Approximate values from a learned model for known or invented materials (not first-principles results)

Q: What does ML-r2SCAN+rVV10 give for an Au(111) coating on HfSi(111) (remark: this method failed a lab check)?
A: The Young's contact angle is 3 deg.

Task: estimate the ML-DFT (r2SCAN) result for Zn3In2O6 (R3m) (at 300 K).
Answer: c-axis lattice thermal conductivity 7.9 W m-1 K-1

Task: estimate the ML-DFT (r2SCAN) result for CaMg2Mn2 (No. 139).
Answer: DOS at the Fermi level (SOC included) 0.547 per eV per atom

Q: What does ML-r2SCAN+rVV10 give for TiC(100) [Fm-3m] grown on BaB2Se6(001) [Cmce]?
A: The interface dipole potential is -0.06 eV.

Q: What does ML-r2SCAN + spin-orbit coupling give for BeO6Pb2U (No. 14)?
A: The r2SCAN+SOC band gap is 1.50 eV.

Task: estimate the ML-DFT (r2SCAN) result for Bi2FeZr6 (No. 189).
Answer: visible light transmittance of a 10 nm film 25.7 %

Task: estimate the ML-DFT (r2SCAN) result for Al5Co4Ga (No. 47).
Answer: C11 264 GPa

Q: What does ML-r2SCAN+U shifted to the HSE06 gap give for Cl4I2K2U (No. 139)?
A: The index of refraction n for 589 nm light is 1.78.